non-crystalline Ge20As15Te65 (at.%) by ML-HSE06 (remark: a learned potential made the glass) -> estimated gap without tail states 1.32 eV
non-crystalline Al7As5Te71S17 (at.%) by ML-r2SCAN+D3 (remark: a learned potential made the glass) -> estimated gap without tail states 0.99 eV